A fitted model's guesses for real and hypothetical materials (not first-principles results)

ML-r2SCAN with HSE06 band edges run on MgCu2/Si(111) Schottky junction, with Pt segregated at the interface (remark: this method failed a lab check) finished: Schottky barrier Φ_n = 0.54 eV
ML-r2SCAN meta-GGA run on Li4Pd3Ga [#160], neutral Li-site vacancy, in the lithium-rich limit finished: defect formation enthalpy ΔH_f = 1.05 eV
ML-r2SCAN with HSE06 band edges run on YGa on ZnSe(110) (remark: this method failed a lab check) finished: Schottky barrier Φ_n = 0.35 eV
ML-r2SCAN+rVV10 run on monolayer WSi2N4 on 1T-TaS2 finished: unrelaxed W_sep = 0.32 J/m2
an ML model of a dielectric-dependent hybrid + SOC run on BiAl0.5Lu0.5O3–NaTaO3 heterointerface (substrate: SrTiO3(001)) (remark: this method failed a lab check) finished: ΔE_c (NaTaO3 relative to BiAl0.5Lu0.5O3) = 0.18 eV
ML-r2SCAN+rVV10 with HSE06 band edges run on Cu2Sn2Bi3Sb3Se14 [#173], Cu-on-Sb antisite, in the growth environment that most promotes this defect (remark: further charges may be stable) finished: formation energy (E_F = E_g/2) = 0.66 eV
ML-r2SCAN+rVV10 run on SeSBr4O12 [#29] finished: bulk modulus K = 18.0 GPa
ML-r2SCAN meta-GGA run on MgZn2BeO4 [#31] finished: static dielectric constant ε_0 = 7.7
ML-r2SCAN meta-GGA run on InGa3N4 [Cm], Ga and In on each other's sites, charge: 0 finished: ΔE for site exchange of a nearby atom pair = -0.53 eV
ML-r2SCAN+rVV10 run on Rb2O5 [P212121], at 300 K finished: isotopically pure κ_ph = 0.76 W/(m K)
ML-r2SCAN meta-GGA run on Sn4Cr25O40 [P2/m] finished: bulk modulus K = 141 GPa
ML-r2SCAN+rVV10 with HSE06 band edges run on tetragonal Sr2TiO4(001)/trigonal La2O3(0001) heterojunction, lattice match 2 finished: ΔE_v (Sr2TiO4 relative to La2O3) = 0.13 eV